Neural-network predictions.

Calculations on UAcAsO2 (space group No. 63) with ML-r2SCAN yield a cohesive energy of 6.41 eV/atom.